Learned estimates of DFT results for possibly hypothetical materials (not calculations):

ML-r2SCAN, quasi-harmonic to first order run on YPd2Cu3 in P6/mmm finished: α_V/3 at 300 K (r2SCAN) = 12.9 ×10⁻⁶ K⁻¹